ML-DD-RSH-CAM gives La on Ca's site in CaGaO(BO3) in Ccc2 (remark: further charges may be stable) a transition level above valence band (+1/0) of 7.52 eV. ML-r2SCAN+rVV10 with HSE06 band edges gives P63mc GaN(11-20) on P63mc GaN(10-10) a valence offset (film less substrate) of 0.01 eV.